Estimates, from a fitted model

ML-estimated fundamental band gap [eV]
Ni₃P₀.₄As₁.₆O₈ | 3.89
PtN1.96Se0.04 | 1.58
Sr₃BiAs₃O₁₂ | 3.55
Cu1.8816Au0.0384N0.09O0.99 | 2.37
K0.8Na0.2H | 4.71
Ca₆Hf₃CdGa₂S₁₆ | 2.52
CeBeGeAs₃ | 0.64
KSi₁.₈₈Ge₀.₁₂Sb₃ | 0.83
Ba₂Mn₀.₉Zn₀.₁Ag₁.₈₆Se₂O₂ | 1.24
In₂FeO₄ (Fd3̄m) | 1.95
LaAl₀.₄B₀.₆H₆ | 3.51
NdPdTeO | 1.28
BaGeS₂ | 2.59
Lu₀.₇Pr₀.₃VO₄ | 3.49
Mg2SnSe4 | 1.77
RbNd₀.₉₄Pr₀.₀₆S₂ | 3.57
Zn0.9Ca0.2Ga1.8Si0.1O4 | 4.46
K₂As₃H₆C | 2.44
ordered K₀.₅Li₁.₅Se (C2/m) | 3.58
Er(GaSe₂)₃ | 2.18
KBiAg₀.₆P₁.₄S₆ | 1.87
Sr₀.₅₃Mn₀.₄₇TiO₃ | 2.14
AgGaCr₄O₈ | 2.83
Sr₀.₉₈Ba₁.₀₂BiSbO₅ | 2.78